Surrogate-model predictions for real and hypothetical materials:

## aluminum nitride (AlN) (P6₃mc), Dy on the Al site (Dy_Al)
ML-HSE06 results
remark: further charges may be stable; 4f levels left out
trap level Et − Ev (0/+1): 0.3 eV